According to ML-DFT-r2SCAN, an In1 Mn2 S12 Y5(10-1) slab (No. 15) has a surface energy σ of 0.6 J m-2.
At the ML-r²SCAN+rVV10 with HSE06 band edges level, F-43m BeTe(111)B on C2/m BiSe2(10-1) shows a valence band offset ΔEv (positive if lower in BiSe2) of 0.3 eV.
At the ML-r²SCAN+rVV10 with HSE06 band edges level, a Te monovacancy in Ac2 Ba1 Te4 (No. 62) (remark: further charges may be stable) shows a (+/0) charge transition level above the VBM of 1.7 eV.
At the ML-DFT-r2SCAN level, C1 Mg2 Rh2 (No. 64) shows an electrical resistivity at 300 K of 13 μΩ·cm.
According to ML-r²SCAN with hybrid band edges, the interface between amorphous Sr0.6Si0.4O1.4 and 4H-SiC (remark: a learned potential made the glass; this method failed a lab check) has a conduction-edge offset (Sr0.6Si0.4O1.4 relative to 4H-SiC) of 1.0 eV.
At the ML-r²SCAN with HSE06 band edges level, a Ni-on-Cr antisite in Ag2 Cr2 Ni1 S6 (No. 12) (in the growth that favours it most) (remark: further charges may be stable) shows a ΔHf (EF = E_VBM + Eg/2) of 0.6 eV.
According to ML-DD-RSH-CAM, a N substitutional on S in Ba1 Pd2 S4 (No. 11) (remark: further charges may be stable) has an acceptor ionization energy (0/-) of 1.9 eV.
At the ML-r²SCAN, averaged at 300 K, over all directions level, O6 Ra1 Ta2 (No. 63) shows a direction-averaged hole mass of 2.3 mₑ.
According to ML-HSE06 with spin–orbit coupling, the junction between GaP and In0.5Ga0.5As, strained to GaSb (001) (remark: this method failed a lab check) has a conduction band offset ΔEc (positive if lower in GaP) of -0.2 eV.
At the ML-r²SCAN+U and HSE06 level, Ni1 O6 V2 (No. 162) shows a static dielectric constant ε0 of 43.
According to ML-r²SCAN+rVV10, amorphous GeO2-Y2O3 (molar ratio 78:22) (remark: a learned potential made the glass) has a per-atom formation energy of -2.5 eV atom⁻¹.
At the ML model of a dielectric-dependent hybrid with spin–orbit coupling level, the junction between SrTi0.75Ge0.25O3 and SrZr0.75Hf0.25O3, strained to NaNbO3 (001) (remark: this method failed a lab check) shows a conduction band offset ΔEc (positive if lower in SrTi0.75Ge0.25O3) of 1.7 eV.
At the ML-DFT-HSE06 level, Se on As's site in Ba2MgAs2 (Cmc21) (remark: further charges may be stable) shows a (+/0) charge transition level above the VBM of 1.5 eV.
At the ML-DFT-HSE06 level, Mo2 O9 Ra3 (No. 167) shows a high-frequency relative permittivity of 3.9.
According to ML-r²SCAN+rVV10 with HSE06 band edges, a tetragonal AgLaOS(001)/orthorhombic CaSnO3(001) heterostructure has a valence band offset ΔEv (positive if lower in CaSnO3) of 2.5 eV.
At the ML-r²SCAN with HSE06's shift level, amorphous SnO2-SiO2-WO3 (molar ratio 48:34:18) (remark: a learned potential made the glass; this method failed a lab check) shows an estimated Tauc gap of 3.9 eV.